Rough figures, taken from calculations and perturbed at random

Q: What does approximate HSE give for B on Si's site next to a vacancy of Ge in zinc-blende SiGe (space group F-43m) (an ordered alloy) (remark: B_Si–v_Ge(+1) can rearrange into a lower defect; B_Si–v_Ge(0) can rearrange into a lower defect; at or just beyond a band edge in HSE06)?
A: The (+1/0) level relative to the valence band maximum is -0.18 eV.

Q: What does approximate HSE give for a complex of an Y-on-Ti substitution and a N-on-O substitution (Y$_{\mathrm{Ti}}$–N$_{\mathrm{O}}$) in anatase titania (space group No. 141) (remark: N_O–Y_Ti(+4) has rearranged away from the named sites; N_O–Y_Ti(+4) may not be converged; the host may rearrange around N_O–Y_Ti(+4))?
A: The (+4/+1) level relative to the valence band maximum is 2.26 eV.

Task: estimate the approximate HSE result for a complex of an O monovacancy and a Sr-on-La substitution (V$_{\mathrm{O}}$–Sr$_{\mathrm{La}}$) in hexagonal lanthanum(III) oxide (space group No. 164).
Answer: (+1/0) level relative to the valence band maximum 3.89 eV

Task: estimate the approximate HSE result for a complex of N on a lattice site and Mg on a lattice site (N$_{\mathrm{C}}$–Mg$_{\mathrm{C}}$) in carbon (space group No. 227).
Answer: (0/-1) level relative to the valence band maximum 1.78 eV

Q: What does approximate HSE give for S on As's site next to a vacancy of In in CuAu-I ordered InGaAs2 (space group P-4m2) (an ordered alloy)?
A: The (0/-1) level relative to the valence band maximum is 0.26 eV.

Task: estimate the approximate HSE result for a complex of an O-on-As substitution and a C-on-As substitution (O$_{\mathrm{As}}$–C$_{\mathrm{As}}$) in aluminum arsenide.
Answer: (0/-2) level relative to the valence band maximum 1.65 eV

Q: What does approximate HSE give for a complex of a Sn-on-Si substitution and a P-on-Si substitution (Sn$_{\mathrm{Si}}$–P$_{\mathrm{Si}}$) in α-quartz silicon dioxide?
A: The (+1/0) level relative to the valence band maximum is 5.22 eV.

Q: What does approximate HSE give for a Cl-on-Se substitution (Cl$_{\mathrm{Se}}$) in 2H-tungsten diselenide (space group No. 194) (remark: at or just beyond a band edge in HSE06)?
A: The (0/-1) level relative to the valence band maximum is 1.26 eV.

Q: What does approximate HSE give for N on O's site next to P on Si's site in HfSiO4 (space group I41/amd)?
A: The (+2/+1) level relative to the valence band maximum is 1 eV.

Q: What does approximate HSE give for a complex of a Be-on-Si substitution and an Al-on-Si substitution (Be$_{\mathrm{Si}}$–Al$_{\mathrm{Si}}$) in 4H-silicon carbide (remark: Al_Si–Be_Si(+1) may not be converged; at or just beyond a band edge in HSE06)?
A: The (+1/0) level relative to the valence band maximum is -0.11 eV.

Q: What does approximate HSE give for a complex of a Si monovacancy and an O monovacancy (V$_{\mathrm{Si}}$–V$_{\mathrm{O}}$) in disilicon dinitride oxide (space group No. 36) (remark: v_O–v_Si(-3) may not be converged; v_O–v_Si(-4) may not be converged)?
A: The (-3/-4) level relative to the valence band maximum is 5.36 eV.

Task: estimate the approximate HSE result for a complex of a Ga-on-Al substitution and a C-on-O substitution (Ga$_{\mathrm{Al}}$–C$_{\mathrm{O}}$) in alpha-aluminium oxide (remark: C_O–Ga_Al(+6) may not be converged; C_O–Ga_Al(+4) may not be converged).
Answer: (+6/+4) level relative to the valence band maximum 1.1 eV

Task: estimate the approximate HSE result for a complex of a La-on-Zr substitution and a F-on-O substitution (La$_{\mathrm{Zr}}$–F$_{\mathrm{O}}$) in monoclinic zirconium oxide (space group No. 14) (remark: the host may rearrange around F_O–La_Zr(+2)).
Answer: (+2/+1) level relative to the valence band maximum 0.11 eV

Task: estimate the approximate HSE result for a complex of a Si-on-Hf substitution and a Sc-on-Hf substitution (Si$_{\mathrm{Hf}}$–Sc$_{\mathrm{Hf}}$) in HZO (space group No. 7) (ordered alloy structure) (remark: some electrons of Sc_Hf–Si_Hf(-2) may be the host's own; some electrons of Sc_Hf–Si_Hf(-3) may be the host's own).
Answer: (-2/-3) level relative to the valence band maximum 4.95 eV

Q: What does approximate HSE give for Zn on Al's site next to a vacancy of Al in wurtzite AlN (space group P63mc) (remark: Zn_Al–v_Al can rearrange into a lower defect)?
A: The (-1/-2) level relative to the valence band maximum is 2.57 eV.

Task: estimate the approximate HSE result for a complex of a Ga self-interstitial and a B-on-Ga substitution (Ga$_{\mathrm{i}}$–B$_{\mathrm{Ga}}$) in gallium(III) nitride (remark: the host may rearrange around B_Ga–Ga_i(-1)).
Answer: (0/-1) level relative to the valence band maximum 2.59 eV

Q: What does approximate HSE give for a complex of H in an interstitial position and N on a lattice site (H$_{\mathrm{i}}$–N$_{\mathrm{Ge}}$) in germanium (remark: N_Ge–H_i(-1) may not be converged)?
A: The (0/-1) level relative to the valence band maximum is 0.96 eV.

Task: estimate the approximate HSE result for a complex of an O monovacancy and a Sc-on-Mg substitution (V$_{\mathrm{O}}$–Sc$_{\mathrm{Mg}}$) in magnesia.
Answer: (+3/+2) level relative to the valence band maximum 1.85 eV

Q: What does approximate HSE give for a complex of a Mg-on-Hf substitution and an Al-on-Hf substitution (Mg$_{\mathrm{Hf}}$–Al$_{\mathrm{Hf}}$) in hafnium dioxide (space group No. 29) (remark: the host may rearrange around Al_Hf–Mg_Hf(-1))?
A: The (-1/-3) level relative to the valence band maximum is 1.89 eV.

Q: What does approximate HSE give for a complex of an In monovacancy and a N-on-O substitution (V$_{\mathrm{In}}$–N$_{\mathrm{O}}$) in IGZO (space group No. 10) (ordered alloy structure)?
A: The (+1/0) level relative to the valence band maximum is 2.15 eV.

Q: What does approximate HSE give for a complex of Mn in an interstitial position and Au on a lattice site (Mn$_{\mathrm{i}}$–Au$_{\mathrm{Si}}$) in silicon?
A: The (0/-1) level relative to the valence band maximum is 0.65 eV.

Task: estimate the approximate HSE result for a complex of a N-on-O substitution and a Li-on-Zn substitution (N$_{\mathrm{O}}$–Li$_{\mathrm{Zn}}$) in zinc(II) oxide (remark: at or just beyond a band edge in HSE06).
Answer: (-1/-2) level relative to the valence band maximum 2.57 eV

Q: What does approximate HSE give for a complex of a Be monovacancy and a Li-on-Be substitution (V$_{\mathrm{Be}}$–Li$_{\mathrm{Be}}$) in wurtzite beryllia (space group No. 186) (remark: Li_Be–v_Be can rearrange into a lower defect)?
A: The (0/-1) level relative to the valence band maximum is 1.78 eV.

Q: What does approximate HSE give for a complex of a Se-on-As substitution and Ga on the As site (Se$_{\mathrm{As}}$–Ga$_{\mathrm{As}}$) in gallium(III) arsenide (remark: at or just beyond a band edge in HSE06)?
A: The (+2/+1) level relative to the valence band maximum is 0.21 eV.